ML-r2SCAN+rVV10 with HSE06 band edges predicts that F_S in Al4(P2S6)3 (C2, no. 5) (under the most favorable growth conditions for the defect) (remark: further charges may be stable) has a formation energy with the Fermi level at midgap of 1.36 eV. ML-r²SCAN gives YHfN2F (P-3m1, no. 164) a static k value of 27.4. ML-HSE06 with spin–orbit coupling gives In0.625Al0.0625Ga0.3125As/In0.3125Al0.25Ga0.4375As0.8125Sb0.1875 on InP(001) (remark: this method failed a lab check) a ΔEv (In0.625Al0.0625Ga0.3125As relative to In0.3125Al0.25Ga0.4375As0.8125Sb0.1875) of -0.10 eV. ML-r2SCAN with HSE06's shift gives amorphous 81ZrO2–19Bi2O3 (mol%) (remark: a learned potential made the glass; this method failed a lab check) a predicted Tauc bandgap Eg of 3.88 eV.